ML estimates (not simulated directly)

tetragonal Mo2N(001) deposited on cubic CdSe(110) by ML-r2SCAN+rVV10 with HSE06 band edges (remark: this method failed a lab check) → electron Schottky barrier -0.17 eV
CoGa2TiO6 (space group Pnnm) by ML-r2SCAN+U → bulk modulus B0 167 GPa
O5RaRu2 (space group Pnma) by ML-r2SCANh → ε(0) 15.8
B4Co4ScY (space group P4/mmm) by ML-r²SCAN → formation energy per atom -0.54 eV atom⁻¹
amorphous Si75Ti17Y8 oxide by an ML model of a learned potential → density 2.54 g/cm^3
amorphous Ti57Si35Sr8 oxynitride with 15% N by ML-r²SCAN (remark: a learned potential made the glass) → estimated bandgap energy with band tails included 2.38 eV
Cl3SrTl (space group Pnma) by ML-r2SCAN+U+rVV10 and HSE06 → ε(0) 10.2
Na3Si2AgTe4S2 (space group Cmc21) by ML-HSEsol → ε(0) 9.6
AlGd3O9SrTe (space group R-3) by ML-r2SCAN+U → estimated VBM–CBM gap 2.64 eV
a-Si0.86Y0.14O1.4N0.35 by ML-r2SCAN+rVV10 (remark: a learned potential made the glass) → density 2.89 g/cm^3
PtTe contact to monolayer MoSe2 by ML-r2SCAN+rVV10 with HSE06 band edges (remark: this method failed a lab check) → electron Schottky barrier 1.01 eV
SiO2/HfO2 (amorphous, dipole layer: Sc oxide) by ML-r²SCAN (remark: a learned potential made the glass; this method failed a lab check; the HfO2 is largely crystalline) → Vt shift -0.118 V
NbPtRhSe (space group Pmmm) by ML-r²SCAN → free-carrier plasma frequency 4.64 eV
FeP6Pt (space group P2/c), V_{Fe} defect, in the growth that favours it most by ML-r2SCAN with HSE06 band edges (remark: further charges may be stable) → energy of defect formation with the Fermi level at the gap centre 2.83 eV
Cd3Cl3P(100) slab (space group Pm) by ML-r²SCAN → surface formation energy 0.20 J/m^2
crystalline AgC on top of a-Al2O3 by ML-r²SCAN (remark: a learned potential made the glass) → unrelaxed work of adhesion 1.07 J/m^2
La-terminated X1 oxyorthosilicate-type La2SiO5(010) covered by CuPd(110) by ML-r2SCAN+rVV10 with HSE06 band edges → electron Schottky barrier 2.89 eV
BaIn2La2 (space group P4/mbm) by ML-r²SCAN → free-carrier plasma frequency 2.21 eV
Co10Cr5Pd2Pt3(100) slab (space group Pnma) by ML-r²SCAN → workfunction 4.70 eV
Mn (manganese metal) (space group I-43m), dilute In solute by ML-r²SCAN → solution energy relative to the elemental solute -0.15 eV
Ce4CuO9 (space group Fmmm) by ML-r²SCAN → bulk modulus B0 176 GPa
AlTi2V(111) slab (space group Fm-3m) by ML-r²SCAN → workfunction 3.82 eV
MgMn2O3 (space group Imm2), Mn_{i} defect by ML-DD-RSH-CAM (remark: further charges may be stable) → (0/+) defect level above the top of the valence band 4.19 eV
Co4Ge2Hf3In2(011) slab (space group Immm) by ML-r²SCAN → workfunction 4.14 eV